Surrogate-model predictions

formula & space group & case & method & remark & result \\
\hline
Hf0.5Zr0.5O2 in hafnia's polar orthorhombic form, with Hf and Zr in alternate (001) planes & - & P on Hf's site next to Sr on Hf's site & ML-estimated HSE06 & shallow levels aren't counted & depth of the -1/-3 level below the CBM 0.94 eV \\
alpha-Al2O3 & R-3c & Be_Al substitution beside Be substituting for Al & estimated HSE06 & - & binding energy, neutral complex from neutral partners 0.83 eV \\
monoclinic HfO2 & - & Ag on the Hf sublattice paired with La on the Hf sublattice at nearest-neighbour distance & ML-estimated HSE06 & - & energy released by the reaction Ag_Hf(-3) + La_Hf(-1) → Ag_Hf–La_Hf(-4) -0.28 eV \\
α-quartz SiO2 & - & Cu atom at an interstitial site beside As substituting for Si & ML-estimated HSE06 & - & energy released by the reaction As_Si(-1) + Cu_i(+1) → As_Si–Cu_i(0) 2.2 eV \\
wurtzite GaN & P63mc & Ni_i defect adjacent to an interstitial F atom & estimated HSE06 & shallow levels aren't counted & +1/0 thermodynamic level (from VBM) 1.3 eV \\
monoclinic ZrO2 & - & Ge on Zr's site next to Si on O's site & surrogate HSE06 & shallow levels aren't counted & energy of the +4/+2 transition above the valence band top 2.65 eV \\
4H-SiC & - & substitutional B on the C sublattice next to a Cr interstitial & estimated HSE06 & - & binding energy at E_F = the conduction band's bottom 0.24 eV \\
diamond cubic Si & - & interstitial Co next to interstitial Si & estimated HSE06 & shallow levels aren't counted & ε(0/-1) above the valence band maximum 0.95 eV \\